Surrogate-model predictions

| Formula | Theory | Remark | Work of separation [J/m^2] |
|---|---|---|---|
| P3121 GeO2(10-10) with a C2/m Pt3Si(11-1) overlayer | ML-estimated r²SCAN+rVV10 | this method failed a lab check: work of separation | 2.71 |